KNaPo [Pnma]
functional: ML-r2SCAN+rVV10
hole effective mass: 1.55 mₑ

monoclinic RbSb [P21/c, no. 14]
functional: ML-r2SCAN+rVV10
hole effective mass: 1.78 mₑ

monoclinic Ba6Mg7F26 [C2/m, no. 12]
functional: ML-r²SCAN
hole effective mass: 16.3 mₑ

rhombohedral Sc2(SO4)3 (scandium sulfate) [R-3, no. 148]
functional: ML-r²SCAN
hole effective mass: 14.2 mₑ

orthorhombic Zn4GaAg4Sb3Se12 [Cmmm, no. 65]
functional: ML-r2SCAN+rVV10
hole effective mass: 0.55 mₑ

monoclinic LaCuCl4 [C2/c, no. 15]
functional: ML-r2SCAN+rVV10
hole effective mass: 7.1 mₑ

cubic Ba2TaWO6 [Fm-3m, no. 225]
functional: ML-r2SCAN+U
hole effective mass: 1.32 mₑ

monoclinic ScCr2Si3O9 [C2/c, no. 15]
functional: ML-r²SCAN
hole effective mass: 14.9 mₑ

monoclinic Te3Pb8I3Br13 [P21, no. 4]
functional: ML-r2SCAN+rVV10
hole effective mass: 2.95 mₑ

tetragonal CsTaBr2F4 [P42/mcm, no. 132]
functional: ML-r²SCAN
hole effective mass: 4.4 mₑ

CsK4TlF12 [C2]
functional: ML-r²SCAN
hole effective mass: 25.7 mₑ

triclinic Y4Mn5HfO15 [P1, no. 1]
functional: ML-r2SCAN+U
hole effective mass: 2.10 mₑ